Within ML-DFT-r2SCAN, trigonal Ba3SiSn2O9 in P-3m1 is found to have a low-frequency dielectric constant of 20.4.

Within ML-r2SCAN and r2SCAN+rVV10, trigonal Bi2Pb2Po2S3 in P-3m1 is found to have a low-frequency dielectric constant of 128.

Within ML-DFT-r2SCAN, monoclinic BeScSiP2N3 in P21 is found to have a low-frequency dielectric constant of 13.8.

Within ML-DFT-r2SCAN, triclinic Cs3ScAs2O8 in P-1 is found to have a low-frequency dielectric constant of 9.7.

orthorhombic CoSbO4 in Pnma was studied in ML-r2SCAN+U and HSE06, where its low-frequency dielectric constant equals 13.3.

Within ML-DFT-r2SCAN, trigonal GaBiTeO6 in P-31c is found to have a low-frequency dielectric constant of 25.4.

triclinic C12H12N2O8U in P-1 was studied in ML-DFT-r2SCAN, where its low-frequency dielectric constant equals 4.88.

Within ML-HSEsol, monoclinic GeIr2Se5 in P2/m is found to have a low-frequency dielectric constant of 12.2.

trigonal InLi3S3 in P-31m was studied in ML-DFT-r2SCAN, where its low-frequency dielectric constant equals 15.6.

monoclinic InSeS in P21/c was studied in ML-r2SCAN and r2SCAN+rVV10, where its low-frequency dielectric constant equals 13.1.

Within ML-r2SCAN and r2SCAN+rVV10, tetragonal Ba4Se3O in I4 is found to have a low-frequency dielectric constant of 18.3.

Within ML-DFT-r2SCAN, orthorhombic TiLi6Si4O13 in Pbcn is found to have a low-frequency dielectric constant of 6.9.